compound & functional & remark & interface separation energy [J/m^2] \\
\hline
TiTe$_2$(0001) deposited on hexagonal CdSe(10$\bar{1}$0), lattice match 2 & ML-r²SCAN+rVV10 & this method failed a lab check & 0.25 \\